Estimated by a model fitted to DFT

Q: What does surrogate r²SCAN+rVV10 give for cubic ZnS (110) grown on Sc<sub>2</sub>S<sub>3</sub> (001)?
A: The interfacial work of separation is 1.2 J/m^2.

Task: estimate the surrogate r²SCAN+rVV10 result for Cmcm ZrGe2(021) on F-43m BeTe(110) (remark: this method failed a lab check: work of separation).
Answer: interfacial work of separation 0.9 J/m^2

Task: estimate the surrogate r²SCAN+rVV10 result for Ni (111)/ZnGa<sub>2</sub>O<sub>4</sub> (001) (remark: this method failed a lab check: a work of adhesion's change between two substrates).
Answer: interfacial work of separation 1.7 J/m^2

Task: estimate the surrogate r²SCAN+rVV10 result for Mo<sub>2</sub>B (001) grown on Zr<sub>5</sub>Te<sub>4</sub> (100).
Answer: interfacial work of separation 2.1 J/m^2